A fitted model's guesses for materials that may not exist (not calculations).

When zinc diphosphide (ZnP2) (P4_32_12, #96) is calculated with ML-r²SCAN, the ion-clamped dielectric constant (r²SCAN) is 8.9.
When a P-site vacancy in palladium diphosphide (PdP2) (Pa-3, #205) is calculated with ML-DD-RSH-CAM (remark: further charges may be stable), the trap level E_t − E_v (0/−) is 0.25 eV.
When N3Sr2V (C2/c, #15) is calculated with ML-r²SCAN, the static ε_r is 18.1.
We ran ML-r2SCAN+D3 on a-Ge19Si18Te42Se21 (at.%) (remark: a learned potential made the glass) and found that its ΔE_f is -0.07 eV per atom.